ML-r2SCAN meta-GGA predicts that amorphous Sc54Si38Y8 oxynitride with 20% N (remark: a learned potential made the glass) has a formation energy per atom (ΔE$_{f}$) of -2.97 eV/atom. ML-r2SCAN+D3 gives amorphous SbSe (atomic ratio Sb:Se = 34:66) (remark: a learned potential made the glass) a formation energy per atom (ΔE$_{f}$) of -0.14 eV/atom. ML-r2SCAN meta-GGA gives amorphous Si–Sr–Sc–O–N (29 at.% Si, 6 at.% Sr, 2.6 at.% Sc, 51.1 at.% O and 11.2 at.% N) (remark: a learned potential made the glass) a formation energy per atom (ΔE$_{f}$) of -2.66 eV/atom. ML-r2SCAN meta-GGA predicts that amorphous Si–Al–Sr–O (15.3 at.% Si, 12.9 at.% Al, 11 at.% Sr and 60.9 at.% O) (remark: a learned potential made the glass) has a formation energy per atom (ΔE$_{f}$) of -3.15 eV/atom.